Surrogate-model predictions

formula	functional	remark	work of separation W_sep [J m⁻²]
Pm-3m NdCd(110) on I-42m Cu2CdSnTe4(101)	ML-r²SCAN+rVV10	this method failed a lab check: work of separation	1.7
YIr2(100) on top of NdNbO4(010)	ML-r²SCAN+rVV10	this method failed a lab check: work of separation	1.78
Pt2Ge3(100) on top of HfSiS(001)	ML-r²SCAN+rVV10	-	1
RbBr(100) on top of BaCl2(100)	ML-r²SCAN+rVV10	-	0.32
P63/mmc AuSn(10-11) on P4/mmm CuAu(110)	ML-r²SCAN+rVV10	-	1.97
Co2MnSi(110) on top of NaI(110)	ML-r²SCAN+rVV10	this method failed a lab check: work of separation	0.57
SrGa4(112) on top of NaBr(100)	ML-r²SCAN+rVV10	this method failed a lab check: work of separation	0.32
LaCd(100) on top of Ni3Sn4(100)	ML-r²SCAN+rVV10	-	2.82
Ru2Si(100) on top of hexagonal CdSe(10-10)	ML-r²SCAN+rVV10	this method failed a lab check: work of separation	2.09
IrGe(001) on top of MoC(10-10)	ML-r²SCAN+rVV10	-	3.2
Ta2Se(001) on top of CsN3(101)	ML-r²SCAN+rVV10	this method failed a lab check: work of separation	0.25
HfSe2(0001) on top of In2Ge2O7(010)	ML-r²SCAN+rVV10	-	0.39
Pnma Ca2Si(001) on I-42d CaGeN2(110)	ML-r²SCAN+rVV10	-	1.43
LaRu2(100) on top of HfIr3(100)	ML-r²SCAN+rVV10	-	4.79
ScNiSb(110) on top of CuInTe2(110)	ML-r²SCAN+rVV10	-	1.76
Au(111) on MoSi-ended Mo3Si(001) (A15 structure)	ML-r²SCAN+rVV10	this method has passed no lab check, and failed one on pairs that react	2.87
CoAl(110) coating on TiSi-ended Ti5Si3(10−11) (Mn5Si3 structure)	ML-r²SCAN+rVV10	this method has passed no lab check, and failed one on pairs that react	3.44
Fm-3m BaO(100) on Fdd2 PtF4(100)	ML-r²SCAN+rVV10	-	1.31
ScB2(11-20) on top of PdCoO2(01-15)	ML-r²SCAN+rVV10	-	3.66
TiN(001) on Mg-ended MgB2(0001) (aluminium diboride structure)	ML-r²SCAN+rVV10	this method has passed no lab check, and failed one on pairs that react	1.06
PdCoO2(01-15) on top of TaVO5(101)	ML-r²SCAN+rVV10	this method failed a lab check: work of separation	1.37
Ni3Sn4(001) on top of CrGeTe3(0001)	ML-r²SCAN+rVV10	this method failed a lab check: work of separation	0.61
MgF2(100) on top of SmSI(0001)	ML-r²SCAN+rVV10	-	0.18
Th3N4(0001) on top of MoSe2(0001)	ML-r²SCAN+rVV10	-	0.44